Al on Si's site in SrMg3SiN4 (I41/a) was studied in ML-HSE06 hybrid DFT (remark: further charges may be stable), where its (0/1−) CTL above the VBM equals 0.47 eV.